Properties predicted by machine learning for real and hypothetical materials

* Zr$_{5}$ZnCu$_{4}$ (P4/mmm, #123): ML-r2SCAN meta-GGA ρλ product along the least favorable axis 28.0 ×10⁻¹⁶ Ω m²
* RuIrF$_{6}$ (R$\bar{3}$, #148): ML-r2SCAN+rVV10 cohesive energy 4.16 eV/atom
* YHf$_{8}$Sc$_{7}$Ni$_{8}$ (P$\bar{6}$m2, #187): ML-r2SCAN meta-GGA optical reflectivity R at 650 nm 52.6 %
* PtCuAu (P4/nmm, #129): ML-r2SCAN meta-GGA ε″ (interband, 5 eV) 5.25
* RuCo$_{3}$ (Fm$\bar{3}$m, #225): ML-r2SCAN meta-GGA energetic preference for ferromagnetism over the lowest-lying alternative ordering 126 meV per magnetic atom
* Bi$_{2}$SbTe$_{2}$S (Cmmm, #65): ML-r2SCAN+rVV10 real part of the relative permittivity at 633 nm 4.2
* PdMg$_{2}$O$_{6}$ (Amm2, #38): ML-r2SCAN+U Debye temperature from the first moment of the phonon density of states 776 K
* Sn$_{38}$H$_{30}$Cl$_{2}$O$_{2}$V$_{2}$Ru (P$\bar{1}$, #2): ML-r2SCAN+rVV10 electron density-of-states effective mass 1.85 m_0